Approximate values from a learned model for materials that may not exist (not calculations)

[ML-HSE06 + SOC] GaP0.6875As0.3125/AlP0.3125As0.6875 interface, (110) orientation, at the in-plane lattice constant of AlAs0.77Sb0.23 (remark: this method failed a lab check): conduction band lineup (AlAs0.6875P0.3125 measured from GaAs0.3125P0.6875) = 0.1 eV
[ML-HSE06 + SOC] Cd0.9375Mg0.0625S0.5Te0.5/In0.625Al0.1875Ga0.1875As on GaSb(001) (remark: this method failed a lab check): conduction band lineup (In0.625Al0.1875Ga0.1875As measured from Cd0.9375Mg0.0625S0.5Te0.5) = -0.4 eV
[ML-HSE06 + SOC] In0.4375Ga0.5625As0.4375Sb0.5625/Al0.125Ga0.875As0.5625Sb0.4375 interface, (001) orientation, at the in-plane lattice constant of GaSb (remark: this method failed a lab check): conduction band lineup (Al0.125Ga0.875As0.5625Sb0.4375 measured from In0.4375Ga0.5625As0.4375Sb0.5625) = 0.1 eV
[ML-HSE06 + SOC] CdS/Al0.6875In0.3125As interface, (001) orientation, at the in-plane lattice constant of InP (remark: this method failed a lab check): conduction band lineup (In0.3125Al0.6875As measured from CdS) = 0.8 eV
[ML-HSE06 + SOC] Ge/In0.3125Ga0.6875P on Si(110) (remark: this method failed a lab check): conduction band lineup (In0.3125Ga0.6875P measured from Ge) = 0.3 eV
[ML-HSE06 + SOC] InP/Al0.4375Ga0.5625As0.25Sb0.75 interface, (001) orientation, at the in-plane lattice constant of InP (remark: this method failed a lab check): conduction band lineup (Al0.4375Ga0.5625As0.25Sb0.75 measured from InP) = 0.7 eV
[ML-HSE06 + SOC] AlP0.125As0.875/Al0.8125In0.1875P interface, (001) orientation, at the in-plane lattice constant of GaP0.625Sb0.375 (remark: this method failed a lab check): conduction band lineup (In0.1875Al0.8125P measured from AlAs0.875P0.125) = -0.2 eV
[ML-HSE06 + SOC] GaSb0.6875As0.3125/In0.625Al0.3125Ga0.0625As interface, (001) orientation, at the in-plane lattice constant of InP (remark: this method failed a lab check): conduction band lineup (In0.625Al0.3125Ga0.0625As measured from GaAs0.3125Sb0.6875) = -0.3 eV
[ML-HSE06 + SOC] GaP/AlAs on InP(001) (remark: this method failed a lab check): conduction band lineup (AlAs measured from GaP) = 0.2 eV
[ML-HSE06 + SOC] AlP0.0625As0.9375/GaAs interface, (110) orientation, at the in-plane lattice constant of ZnS0.75Te0.25 (remark: this method failed a lab check): conduction band lineup (GaAs measured from AlAs0.9375P0.0625) = 0.2 eV
[ML-HSE06 + SOC] CdTe0.125S0.875/InAs interface, (001) orientation, at the in-plane lattice constant of GaP0.375Sb0.625 (remark: this method failed a lab check): conduction band lineup (InAs measured from CdS0.875Te0.125) = -0.3 eV
[ML-HSE06 + SOC] MgS0.875Te0.125/Si0.21875Ge0.6875Sn0.09375 on GaAs(001) (remark: this method failed a lab check): conduction band lineup (Si0.21875Ge0.6875Sn0.09375 measured from MgS0.875Te0.125) = -0.4 eV
[ML-HSE06 + SOC] AlSb0.25As0.75/Al0.125Ga0.875As0.75P0.25 interface, (001) orientation, at the in-plane lattice constant of GaAs (remark: this method failed a lab check): conduction band lineup (Al0.125Ga0.875As0.75P0.25 measured from AlAs0.75Sb0.25) = 0.2 eV
[ML-HSE06 + SOC] In0.1875Ga0.8125Sb/In0.8125Ga0.1875As on GaSb(001) (remark: this method failed a lab check): conduction band lineup (In0.8125Ga0.1875As measured from In0.1875Ga0.8125Sb) = -0.8 eV
[ML-HSE06 + SOC] In0.1875Al0.5625Ga0.25Sb/GaSb0.9375As0.0625 interface, (001) orientation, at the in-plane lattice constant of GaSb (remark: this method failed a lab check): conduction band lineup (GaAs0.0625Sb0.9375 measured from In0.1875Al0.5625Ga0.25Sb) = -0.5 eV
[ML-HSE06 + SOC] Ga0.375Al0.625As/In0.625Al0.25Ga0.125As0.3125P0.6875 interface, (001) orientation, at the in-plane lattice constant of GaAs (remark: this method failed a lab check): conduction band lineup (In0.625Al0.25Ga0.125As0.3125P0.6875 measured from Al0.625Ga0.375As) = -0.2 eV
[ML-HSE06 + SOC] In0.75Al0.1875Ga0.0625P/AlAs interface, (110) orientation, at the in-plane lattice constant of GaAs (remark: this method failed a lab check): conduction band lineup (AlAs measured from In0.75Al0.1875Ga0.0625P) = 0.0 eV
[ML-HSE06 + SOC] In0.25Ga0.75As0.1875P0.8125/Ge0.9375Sn0.0625 on GaAs(110) (remark: this method failed a lab check): conduction band lineup (Ge0.9375Sn0.0625 measured from In0.25Ga0.75As0.1875P0.8125) = -0.3 eV
[ML-HSE06 + SOC] In0.9375Al0.0625As0.5Sb0.5/In0.25Al0.75As0.1875Sb0.8125 interface, (001) orientation, at the in-plane lattice constant of InP (remark: this method failed a lab check): conduction band lineup (In0.25Al0.75As0.1875Sb0.8125 measured from In0.9375Al0.0625As0.5Sb0.5) = 0.7 eV
[ML-HSE06 + SOC] In0.125Al0.875As0.6875P0.3125/GaP interface, (110) orientation, at the in-plane lattice constant of GaP (remark: this method failed a lab check): conduction band lineup (GaP measured from In0.125Al0.875As0.6875P0.3125) = 0.7 eV
[ML-HSE06 + SOC] Al0.5In0.5P/In0.0625Al0.875Ga0.0625As interface, (001) orientation, at the in-plane lattice constant of InP (remark: this method failed a lab check): conduction band lineup (In0.0625Al0.875Ga0.0625As measured from In0.5Al0.5P) = 0.1 eV
[ML-HSE06 + SOC] Al0.1875Ga0.8125N/Cd0.25Zn0.75O on GaN(0001) (remark: this method failed a lab check): conduction band lineup (Cd0.25Zn0.75O measured from Al0.1875Ga0.8125N) = -1.1 eV
[ML-HSE06 + SOC] Ga0.3125Al0.6875As/Al0.5Ga0.5As0.5625P0.4375 interface, (001) orientation, at the in-plane lattice constant of GaAs (remark: this method failed a lab check): conduction band lineup (Al0.5Ga0.5As0.5625P0.4375 measured from Al0.6875Ga0.3125As) = -0.1 eV
[ML-HSE06 + SOC] ZnTe0.1875Se0.8125/AlP0.25As0.75 interface, (001) orientation, at the in-plane lattice constant of GaAs (remark: this method failed a lab check): conduction band lineup (AlAs0.75P0.25 measured from ZnSe0.8125Te0.1875) = 0.0 eV
[ML-HSE06 + SOC] Hg0.6875Zn0.3125S0.5Te0.5/AlAs0.1875P0.8125 on GaP(110) (remark: this method failed a lab check): conduction band lineup (AlAs0.1875P0.8125 measured from Hg0.6875Zn0.3125S0.5Te0.5) = 0.7 eV
[ML-HSE06 + SOC] In0.125Al0.75Ga0.125N/Al0.5625Ga0.4375N on Al0.25Ga0.75N(0001) (remark: this method failed a lab check): conduction band lineup (Al0.5625Ga0.4375N measured from In0.125Al0.75Ga0.125N) = 0.2 eV
[ML-HSE06 + SOC] CdTe0.875S0.125/MgTe interface, (001) orientation, at the in-plane lattice constant of Hg0.25Zn0.75Te (remark: this method failed a lab check): conduction band lineup (MgTe measured from CdS0.125Te0.875) = 1.2 eV
[ML-HSE06 + SOC] Si0.875Ge0.125/In0.0625Al0.75Ga0.1875As0.8125P0.1875 on Zn0.125Mg0.875S(110) (remark: this method failed a lab check): conduction band lineup (In0.0625Al0.75Ga0.1875As0.8125P0.1875 measured from Si0.875Ge0.125) = 0.3 eV
[ML-HSE06 + SOC] In0.5625Al0.3125Ga0.125Sb/Al0.3125In0.6875Sb interface, (001) orientation, at the in-plane lattice constant of In0.25Al0.75Sb (remark: this method failed a lab check): conduction band lineup (In0.6875Al0.3125Sb measured from In0.5625Al0.3125Ga0.125Sb) = 0.0 eV
[ML-HSE06 + SOC] GaAs/Ga0.375Al0.625As interface, (001) orientation, at the in-plane lattice constant of GaP (remark: this method failed a lab check): conduction band lineup (Al0.625Ga0.375As measured from GaAs) = -0.2 eV
[ML-HSE06 + SOC] In0.625Ga0.375As0.5625P0.4375/In0.125Al0.875As0.5Sb0.5 interface, (001) orientation, at the in-plane lattice constant of InP (remark: this method failed a lab check): conduction band lineup (In0.125Al0.875As0.5Sb0.5 measured from In0.625Ga0.375As0.5625P0.4375) = 0.8 eV
[ML-HSE06 + SOC] Al0.25Ga0.75As/GaAs0.9375P0.0625 on GaAs(001) (remark: this method failed a lab check): conduction band lineup (GaAs0.9375P0.0625 measured from Al0.25Ga0.75As) = -0.1 eV